compound, space group, theory, result
K4Al4Ga3Ge9, P-4m2, ML-r²SCAN, states at Fermi level 0.192 per eV per atom
CsCaF₃ (cesium calcium fluoride), "Pm3̄m, No. 221", ML-r²SCAN, gap slope with pressure 115 meV/GPa